Learned estimates of DFT results for known or invented materials (not simulated directly).

With ML-DD-RSH-CAM, we obtain for the point defect N_O in Sn(SO3)2 (Pa-3, #205) (remark: further charges may be stable) a transition level above valence band (0/-1) of 4.11 eV.
Calculations on the point defect Ir_Ca in Ca2Al2Zr2O9 (Pbcn, #60) with ML-HSE06 (remark: further charges may be stable) yield a transition level above valence band (0/-1) of 4.33 eV.
Calculations on the point defect N_S in Co2Ge3S3 (R-3, #148) with ML-r²SCAN with HSE06 band edges (remark: further charges may be stable) yield a transition level above valence band (0/-1) of 0.05 eV.
With ML-HSE06, we obtain for Te vacancy in Zn4Te3S (R3m) (remark: further charges may be stable) a transition level above valence band (0/-1) of 1.09 eV.